C12H8Br2CoN4 (space group P-1) by ML-r2SCAN+rVV10 => hole effective mass 11 m_0
Cu3 Li2 O14 S4 (space group C2/c, No. 15) by ML-r2SCAN meta-GGA => hole effective mass 11 m_0
C6 Cs2 Li1 Mn1 N6 (space group P21/c, No. 14) by ML-r2SCAN meta-GGA => hole effective mass 12 m_0
K1 Li4 O6 Sb1 (space group I-42m, No. 121) by ML-r2SCAN meta-GGA => hole effective mass 4 m_0
NaSm4Ti3SO14 (space group P-4m2) by ML-r2SCAN meta-GGA => hole effective mass 5 m_0
Ga1 S4 Sr1 Y1 (space group P21/m, No. 11) by ML-r2SCAN meta-GGA => hole effective mass 0.7 m_0
Cd1 Cl6 Cs1 Mn1 (space group C2, No. 5) by ML-r2SCAN+U+rVV10 => hole effective mass 9 m_0
BaLa2O4 (space group Fd-3m) by ML-r2SCAN meta-GGA => hole effective mass 2.6 m_0
Al1 As1 Se1 Zn1 (space group R3m, No. 160) by ML-r2SCAN+rVV10 => hole effective mass 0.5 m_0
Se4 Sn1 Zr1 (space group Cmc21, No. 36) by ML-r2SCAN+rVV10 => hole effective mass 0.6 m_0
Ca6 Ge3 I8 Mg2 Sb2 Sr5 (space group P3m1, No. 156) by ML-r2SCAN+rVV10 => hole effective mass 0.9 m_0
thorium nitride fluoride (space group R-3m, No. 166) by ML-r2SCAN meta-GGA => hole effective mass 1.6 m_0